Provenance: each value below was estimated by a machine-learned model emulating the named method, and none was calculated or measured. Some random noise has been added.

Within the estimated HSE approximation, the pairing energy (neutral defects, > 0 is attractive) for a defect pair of Nb incorporated on the Hf sublattice and C incorporated on the O sublattice in ferroelectric orthorhombic HfO2 takes the value 3.33 eV.
The estimated HSE E_bind (neutral defects, positive if bound) for the P-Na pair (P_{F}–Na_{Ca}) in fluorite calcium fluoride is 2.68 eV.
For the Zn–Pd complex (Zn(Ti)–Pd(Ti)) in tetragonal SrTiO₃, the binding energy (positive if they attract) (between neutral defects) expected from estimated HSE is 0.2 eV.
Method: estimated HSE; property: complex binding energy (neutral pair from neutral constituents, > 0 is attractive); structure: La on Ga's site next to interstitial Mn in CuAu-I ordered InGaAs2 (P-4m2, an ordered alloy); value: 0.88 eV.
Estimated HSE predicts the E_bind (neutral defects, energy cost of separating the pair) for interstitial Mo next to interstitial Zn in Cu2O (Pn-3m) to be 2.3 eV.
Estimated binding energy (energy cost of separating the pair) for neutral defects for a complex of silicon substituting for antimony and sulfur substituting for antimony in gallium(III) antimonide (estimated HSE): about 0.5 eV.
The estimated HSE functional places the E_bind (neutral pair from neutral constituents, positive means attraction) for Zn_i-Br_O in A-La2O3 at 0.1 eV.
